# A fitted model's guesses for real and hypothetical materials

Calculations on TiMoP (space group P4/nmm) with ML-r2SCAN yield a plasma energy of 3.9 eV.
Calculations on AuDyF6 (space group I4/mmm) with ML-r2SCAN yield an effective hole mass of 2.5 m_0.
With ML-RPBE, we obtain for Ru<sub>2</sub>TiSn(110) (space group #225) a RPBE adsorption energy of C of 1.5 eV.
With ML-r2SCAN with HSE06 band edges, we obtain for an interstitial H atom (H<sub>i</sub>) in AgGaO<sub>2</sub> (silver gallium oxide) (space group #166) (remark: further charges may be stable) a (+/0) charge transition level above the VBM of 2.0 eV.
With ML-r2SCAN, we obtain for HfZrBr8 (space group C2) a formation energy of -1.6 eV/atom.
Calculations on crystalline V3HfC4 on amorphous HfO2 with ML-r2SCAN (remark: a learned potential made the glass) yield an unrelaxed interfacial separation energy per unit area of 1.6 J m⁻².
Calculations on AgCr<sub>3</sub>O<sub>9</sub> (space group #127) with ML-r2SCAN+U yield a modulus of elasticity in shear of 14 GPa.
Calculations on V<sub>3</sub>Tc in contact with a-HfSiO<sub>4</sub> with ML-r2SCAN (remark: a learned potential made the glass) yield an unrelaxed interfacial separation energy per unit area of 2.1 J m⁻².